crystal  space group  case  theory  remark  result
ZnMnO2  Cm  neutral Mn vacancy, Mn-rich  ML-r2SCAN+U  -  ΔEf 4.14 eV
Zr5CoZn4  P4/mmm  -  ML-r²SCAN  -  incompressibility 116 GPa
orthorhombic Na2Sc2SiI3F  Imm2, orthorhombic  -  ML-r²SCAN  -  rigidity modulus 12.3 GPa
MnCrSe2  C2/m  (100) surface  ML-r²SCAN  -  ionisation energy 5.12 eV
Cl dissolved in Ta at 700 K  -  -  ML-r²SCAN  -  grain boundary segregation free energy -1.92 eV
rhombohedral MgAl2Se4  R-3m, rhombohedral  Li_Mg  ML-r2SCAN+rVV10 with HSE06 band edges  further charges may be stable  E(0/−1) - E_VBM 0.65 eV
film of Ni(111) on V2O5(001)  -  -  ML-r2SCAN+rVV10 with HSE06 band edges  -  n-type SBH 0.48 eV
glassy Hf23.7La10.7Zr2.6O51.7N11.3  -  -  ML-r²SCAN  a learned potential made the glass  static dielectric constant ε0 22.9
glassy Al25.6Si15O41.6N17.8  -  -  ML-r2SCAN with HSE06's shift  a learned potential made the glass; this method failed a lab check  estimated Tauc-plot optical bandgap 5.20 eV
orthorhombic Ra2YMoO6  Immm, orthorhombic  Y diffusion via vacancies, ion charge: 1, path: the easiest  ML-HSE06 on a learned potential's paths  -  migration energy barrier 3.03 eV
rhombohedral Ge2TeSe  R-3m, rhombohedral  -  ML-r²SCAN  -  orientation-averaged linear expansion coefficient α(300 K) 21.7 ×10⁻⁶ K⁻¹
triclinic Ac2CdGa2HBrO7  P1, triclinic  -  ML-r²SCAN  -  ε_inf 4.07
monoclinic Zn3Ga2Si3O12  Cc, monoclinic  -  ML-r2SCAN+U  -  incompressibility 155 GPa
tetragonal IrCu2 (100) surface  I4/mmm, tetragonal  -  an ML model of the study of adsorption in HSE06 (starting from r2SCAN's structures)  -  energy of hydrogen adsorption with the Heyd–Scuseria–Ernzerhof (HSE06) functional -0.71 eV
orthorhombic Sc9Ti11Cu5Ge13  Imm2, orthorhombic  -  ML-r²SCAN  -  estimated Eg 0.00 eV
orthorhombic BiHo7S12  I2_12_12_1, orthorhombic  at 300 K  ML-r²SCAN  -  isotopically pure lattice thermal conductivity 2.23 W/m·K
tetragonal tin  I4_1/amd, tetragonal  dilute Ta impurity  ML-r²SCAN  -  solution enthalpy referenced to the pure solute element 2.21 eV
monolayer MoS2 on a WSi2(110) electrode  -  -  ML-r2SCAN+rVV10  -  work of separation without relaxation 0.95 J/m^2
amorphous N68W25Zr7 oxynitride with 63% N  -  -  ML-r2SCAN with HSE06's shift  a learned potential made the glass; this method failed a lab check  estimated Tauc-plot optical bandgap 3.39 eV
La2CuInSe5  Cmc21  -  ML-r²SCAN  -  estimated Eg 0.62 eV
Co2Be  I4/mcm  (101) surface  ML-GGA-PBEsol  -  surface formation energy 2.92 J/m^2
glassy Mg26.6Al12.9Si4.9O55.7  -  -  ML-r²SCAN  a learned potential made the glass  estimated band gap including tail states 3.73 eV
Na2Cr2O7  P-3  -  ML-DD-r2SCANH with spin-orbit coupling  -  estimated Eg 5.51 eV
monoclinic TlAuHfO5  C2/c, monoclinic  -  ML-r²SCAN  -  formation energy from the elements -1.61 eV/atom
Ti3AlSnAsPbO11  P-1  (112) surface, from the bulk band edges  ML-HSE  -  ionisation energy 7.11 eV
orthorhombic Y2Fe4CuSiP2  Cmmm, orthorhombic  -  ML-r²SCAN  -  Drude plasma energy ħΩ_p 2.45 eV
orthorhombic Be2AlPN4  Pmn2_1, orthorhombic  -  ML-r²SCAN  -  static εr 8.4
Si/Al0.3125Ga0.6875As0.6875P0.3125 heterojunction, (110) orientation, at the in-plane lattice constant of ZnSe  -  -  ML-HSE06+SOC  this method failed a lab check  valence band offset ΔEv (positive if lower in Al0.3125Ga0.6875As0.6875P0.3125) 0.20 eV
KBSe4  C2/c  -  ML-r2SCAN+rVV10  -  hole effective mass mh* 1.22 m_0
glassy Al21.8Mg12.3Si7O58.9  -  -  ML-r²SCAN  a learned potential made the glass  estimated band gap including tail states 4.01 eV
tetragonal K2PdSi5S12  P4/mbm, tetragonal  V_S, in the growth that favours it most  ML-r2SCAN+rVV10 with HSE06 band edges  further charges may be stable  midgap formation energy 1.49 eV
glassy Lu19Hf17.5O63.5  -  -  ML-r2SCAN+rVV10  a learned potential made the glass  Young modulus 134 GPa